Surrogate-model predictions

With estimated r2SCAN+rVV10, we obtain for Re(0001)/V-terminated SrVO3(001) (remark: this method has passed no lab check, and failed one on pairs that react) an interfacial work of separation of 2 J/m^2. Calculations on Fm-3m HoAs(100) on Fd-3m C(100) with estimated r2SCAN+rVV10 (remark: this method failed a lab check: work of separation) yield an interfacial work of separation of 2.3 J/m^2. With estimated r2SCAN+rVV10, we obtain for IrP3(100) on a CaSe(100) substrate an interfacial work of separation of 0.5 J/m^2. Calculations on Fd-3m LaRh2(100) on P21/c ZnAs2(100) with estimated r2SCAN+rVV10 (remark: this method failed a lab check: work of separation) yield an interfacial work of separation of 2.1 J/m^2. With estimated r2SCAN+rVV10, we obtain for LaSF(001) on a BaZrO3(100) substrate an interfacial work of separation of 1.1 J/m^2. Calculations on Fe2B(001) on a NdSb(100) substrate with estimated r2SCAN+rVV10 yield an interfacial work of separation of 2.5 J/m^2. With estimated r2SCAN+rVV10, we obtain for Ni3Si(110) on a tetragonal BaTiO3(110) substrate (remark: this method failed a lab check: work of separation) an interfacial work of separation of 1.6 J/m^2. With estimated r2SCAN+rVV10, we obtain for Pd3Sn(111) on a CuAl2(110) substrate an interfacial work of separation of 3.1 J/m^2.